Learned estimates of DFT results (not calculations).

We ran ML-r2SCAN meta-GGA on CaHSi (R-3m) and found that its estimated energy band gap is 0.15 eV. When Ca4Ni2RuC5 (C2) is calculated with ML-DFT (PBEsol), the electron-phonon resistivity at 300 K is 102 μΩ·cm.